tetragonal LaRhMn5 in P4/mmm; ML-r2SCAN; ħω of the lowest plasmon: 11.8 eV
Ti10ZnIn6Cu8 in Cmmm; ML-r2SCAN; ħω of the lowest plasmon: 13.9 eV
monoclinic PrOs2Ge2 in C2/m; ML-r2SCAN; ħω of the lowest plasmon: 17.5 eV
orthorhombic YB2Te3 in Aea2; ML-r2SCAN; ħω of the lowest plasmon: 16.5 eV
cubic Ca2Pt15In2 in Pn-3m; ML-r2SCAN; ħω of the lowest plasmon: 19.5 eV
tetragonal Sc2Pt9Ga in P4/mmm; ML-r2SCAN; ħω of the lowest plasmon: 16.7 eV
monoclinic ScLi2Zn2 in C2/m; ML-r2SCAN; ħω of the lowest plasmon: 12.2 eV
orthorhombic Ti2NiIn6 in Cmmm; ML-r2SCAN; ħω of the lowest plasmon: 12.9 eV
trigonal Hf3Al6B4As3Ir2 in P3m1; ML-r2SCAN; ħω of the lowest plasmon: 19.7 eV
tetragonal SrIn2Bi in P4/mmm; ML-r²SCAN+rVV10; ħω of the lowest plasmon: 11.5 eV
tetragonal CoRh4CuMn2 in P4/mmm; ML-r2SCAN; ħω of the lowest plasmon: 11.5 eV
monoclinic Mg2HfPd8 in C2/m; ML-r2SCAN; ħω of the lowest plasmon: 10.1 eV
tetragonal Nb3In2Mo3C2N2 in P4mm; ML-r2SCAN; ħω of the lowest plasmon: 17.1 eV
La3Cu3Ga in Cmcm; ML-r2SCAN; ħω of the lowest plasmon: 11.9 eV
tetragonal Nb4Ni5Ag in P4/mmm; ML-r2SCAN; ħω of the lowest plasmon: 13.6 eV
monoclinic BaSrIr3O9 in C2; ML-r2SCAN; ħω of the lowest plasmon: 6.5 eV